ML-r2SCAN+rVV10 gives bilayer NiAu2S4 (group 160) (remark: this method failed a lab check) a work of separation of 0.364 J/m².
ML-r2SCAN+rVV10 gives melt-quenched amorphous Mg0.75Al0.25O1.125 (remark: a learned potential made the glass) a formation energy of -2.97 eV/atom.
ML-r2SCAN on a learned potential's paths gives Nb_i diffusion in NbCo4Au in F-43m, No. 216 (path: the easiest) a migration barrier of 0.90 eV.
ML-r2SCAN predicts that one strontium and one tin atom with their lattice sites swapped in SrSnAs2 in C2/c, No. 15 (charge: 0) has an energy to exchange two nearby atoms of 2.20 eV.
ML-HSE06 predicts that CdSnAs2 in I-42d has an estimated band gap of 0.28 eV.
ML-r2SCAN gives Cu16MoC8As7 in P-6m2, No. 187 a bulk modulus of 139 GPa.
ML-r2SCAN+rVV10 gives melt-quenched amorphous Se91Te9 (remark: a learned potential made the glass) a Young's modulus of 12.3 GPa.
ML-r2SCAN gives Cu2CdO4 in I41/amd, No. 141 (300 K) an isotopically pure lattice thermal conductivity of 13.5 W/(m K).
ML-RPBE predicts that a (1 1 0)-oriented WAu2 surface in I4/mmm, No. 139 has an adsorption energy of CO by RPBE of -1.38 eV.
ML-r2SCAN+rVV10 with HSE06 band edges predicts that an orthorhombic YGe(010) contact on monoclinic Cu2GeS3(010) (remark: this method failed a lab check) has an electron barrier of 0.46 eV.
ML-r2SCAN predicts that a dilute P solute in Te in Im-3m has a heat of solution from its element of 0.58 eV.
ML-r2SCAN+rVV10 gives melt-quenched amorphous W0.58Ta0.33Bi0.09O2.7 (remark: a learned potential made the glass) a Young's modulus of 47.0 GPa.